A fitted model's guesses for real and hypothetical materials (not calculations):

When Ge0.7Ta0.3O1.56N0.39/GaN is calculated with ML-r²SCAN with hybrid band edges (remark: a learned potential made the glass; this method failed a lab check), the CBO (Ge0.7Ta0.3O1.56N0.39 relative to GaN) is 1.15 eV.